Crystal, Symmetry, Theory, Predicted band gap [eV]
Ga3Br4Cl2F3, "P2_1/m, No. 11", ML-DD-r2SCANH with spin-orbit coupling, 6.54
Pd2V3MnBa3O11, "Pc, No. 7", ML-DFT-HSE06, 1.73